# A fitted model's guesses for real and hypothetical materials (not first-principles results)

## Ca2LaAs4WO12 (P1)
ML-r2SCAN+U results
predicted rate of change of the minimum vertical gap with the natural logarithm of volume: 0.49 eV

## Y8GeSr4S3 (R-3m)
ML-r²SCAN results
elastic constant C12: 23 GPa